Machine-learning estimates, not calculations

{"compound": "baddeleyite-type HfO2", "system": "C atom occupying an O lattice site complexed with the K interstitial", "method": "ML-predicted HSE06", "binding energy for neutral defects (energy released on pairing) [eV]": 3.31}
{"compound": "alpha-Al2O3", "space_group": "R-3c", "system": "B on Al's site next to Si on Al's site", "method": "ML-estimated HSE06", "binding energy for (B_Al-Si_Al)^• formed from B_Al^× + Si_Al^• (energy released on pairing) [eV]": 0.32}
{"compound": "4H-SiC", "space_group": "P6_3mc", "system": "vanadium atom occupying a C lattice site complexed with a C self-interstitial", "method": "surrogate HSE06", "binding energy for E_F at midgap (energy released on pairing) [eV]": 1.61}